Estimated by a model fitted to DFT

Within surrogate r²SCAN+rVV10, Ni3Si(100) [Pm-3m] deposited on Ni3Ge(100) [Pm-3m] is found to have a work of separation of 6.1 J/m².